Calculated results with some random noise added

Compound  Symmetry  System  Functional  Remark  Result
alpha-aluminum(III) oxide  -  Zn-H pair (Zn$_{\mathrm{Al}}$–H$_{\mathrm{i}}$)  approximate hybrid DFT (HSE06)  -  binding energy (Zn$_{\mathrm{Al}}^{•}$ + H$_{\mathrm{i}}^{•}$ → (Zn$_{\mathrm{Al}}$–H$_{\mathrm{i}}$)$^{••}$, energy released on pairing) 0.25 eV
beta-gallium sesquioxide  C2/m  C-F pair (C$_{\mathrm{O}}$–F$_{\mathrm{O}}$)  approximate hybrid DFT (HSE06)  C_O–F_O(+5) may not be converged  binding energy (C$_{\mathrm{O}}^{••••}$ + F$_{\mathrm{O}}^{•}$ → (C$_{\mathrm{O}}$–F$_{\mathrm{O}}$)$^{•••••}$, energy released on pairing) -1.1 eV
monoclinic ZrO2  P21/c  N on O's site next to Ta on Zr's site  approximate hybrid DFT (HSE06)  -  (0/3+) defect level above the top of the valence band 1.33 eV
alpha-quartz SiO2  P3221  Sn on Si's site next to interstitial O  approximate hybrid DFT (HSE06)  the host may rearrange around Sn_Si–O_i(-1)  (-/0) defect level above the top of the valence band 3.88 eV
zinc-blende indium monophosphide  F$\bar{4}$3m  O diffusing interstitially, neutral  approximate DFT (r2SCAN)  -  migration energy (E$_{m}$) for three-dimensional transport 1.98 eV
diamond cubic elemental silicon  Fd$\bar{3}$m  Al-Ga pair (Al$_{\mathrm{Si}}$–Ga$_{\mathrm{Si}}$)  approximate hybrid DFT (HSE06)  -  binding energy (E$_{F}$ = E$_{v}$ + E$_{g}$/2, energy released on pairing) -0.53 eV
monoclinic hafnium(IV) oxide  P2$_{1}$/c  La-Sn pair (La$_{\mathrm{Hf}}$–Sn$_{\mathrm{Hf}}$)  approximate hybrid DFT (HSE06)  -  (-/0) defect level above the top of the valence band 0.58 eV
wurtzite gallium mononitride  -  P-vacancy pair (P$_{\mathrm{N}}$–Va$_{\mathrm{Ga}}$)  approximate hybrid DFT (HSE06)  P_N–v_Ga(0) can rearrange into a lower defect; P_N–v_Ga can rearrange into a lower defect  (-/0) defect level above the top of the valence band 1.55 eV